Estimates, from a fitted model

# ML-estimated band gap [eV]; ML-estimated modulus of compression [gigapascals]; ML-estimated Debye temperature [K]; ML-estimated energy of formation [eV/at.]
CsYMgSe$_3$, 2.9 26.1 190 -1.83
NaH$_{15}$, 11.3 2.47 200 0.03
Cs$_3$MoClO$_4$, 4.5 21.3 160 -2.20
FeBiTe, 0.14 47.6 220 -0.07
Mo$_2$SCl$_2$, 1.8 37.9 220 -0.93
ZnCd3(SCl2)2, 3.3 34.0 200 -1.15
Ga$_{0.85}$B$_{0.15}$As, 1.4 83 360 -0.34
Ba0.03Cu0.97AsH4O5.5, 3.4 42.1 390 -1.15
K$_{10}$Cd$_4$Ge$_4$S$_{17}$, 3.1 24.6 220 -1.09
Co$_2$H$_{10}$C$_{12}$Se$_2$O$_{11}$, 2.8 19.3 280 -0.59
Al$_{0.99}$Cd$_{0.01}$Sb$_{0.99}$Br$_{0.01}$, 1.7 56 280 -0.25
EuLiAsSe4, 1.3 32.0 180 -1.05
NaY(WO$_3$)$_2$, 1.0 167 430 -2.56
La$_{0.4}$Bi$_{1.6}$S$_3$, 0.9 49.0 220 -0.72
HfBeN2, 2.7 213 550 -1.58
BaGeSe$_3$, 2.0 27.8 180 -1.22